According to ML-r2SCAN+rVV10, Rb2MgGeTe4 [Fddd] has a predicted band gap of 1.04 eV.
At the ML-r2SCAN level, NiRh3Ga4 [P4/mmm] shows a predicted band gap of 0.00 eV.
According to ML-r2SCAN+rVV10, N13Ag10O5 [P-1, no. 2] has a predicted band gap of 0.00 eV.
At the ML-PBEsol level, Ba3Ca2Ag10 [P4/mbm, no. 127] shows a predicted band gap of 0.00 eV.
According to ML-r2SCAN+rVV10, Mn2NiS5 [C2/c, no. 15] has a predicted band gap of 0.00 eV.
At the ML-r2SCAN level, Mn5AlCoAu2S12 [C2/m, no. 12] shows a predicted band gap of 0.00 eV.
At the ML-r2SCAN level, Ba2ZnAl [Pmm2] shows a predicted band gap of 0.00 eV.
At the ML-r2SCAN level, Ca6La7Zn4In4Rh2 [P-62m, no. 189] shows a predicted band gap of 0.00 eV.
According to ML-r2SCAN+rVV10, Be3PoTe2 [Cmc21] has a predicted band gap of 2.35 eV.
At the ML-r2SCAN level, Ti2SiGa [Cmcm, no. 63] shows a predicted band gap of 0.00 eV.
At the ML-r2SCAN level, LiMg3Zn [R3m, no. 160] shows a predicted band gap of 0.00 eV.
According to ML-r2SCAN+rVV10, SnIr2O7 [Immm, no. 71] has a predicted band gap of 0.00 eV.
According to ML-r2SCAN, Sr2InNbO6 [P4mm, no. 99] has a predicted band gap of 3.38 eV.
According to ML-r2SCAN+rVV10, TiP (titanium phosphide) [P6_3/mmc, no. 194] has a predicted band gap of 0.00 eV.
At the ML-r2SCAN level, Hf2ScTi2In5 [P-3m1] shows a predicted band gap of 0.00 eV.
At the ML-r2SCAN level, Pt2AlGe [P21/c] shows a predicted band gap of 0.00 eV.
According to ML-r2SCAN+rVV10, Ga2Si3GeAs2 [P4/nmm, no. 129] has a predicted band gap of 0.41 eV.
According to ML-r2SCAN, Sr5In6 [P-6m2] has a predicted band gap of 0.00 eV.
According to ML-r2SCAN+rVV10, Cs3NaW2S8 [P-3m1] has a predicted band gap of 2.37 eV.
According to ML-r2SCAN, YMgSn5Rh6 [Pmma, no. 51] has a predicted band gap of 0.00 eV.
According to ML-r2SCAN, K3PO3(O2) [Cm, no. 8] has a predicted band gap of 4.24 eV.
At the ML-r2SCAN+U level, NiFeGaO6 [P-31c, no. 163] shows a predicted band gap of 0.00 eV.
At the ML-r2SCAN level, Re2W3Au10C12 [P2_1, no. 4] shows a predicted band gap of 0.00 eV.
At the ML-r2SCAN level, Gd3Al5O12 (gadolinium aluminum garnet) [I-43m, no. 217] shows a predicted band gap of 4.59 eV.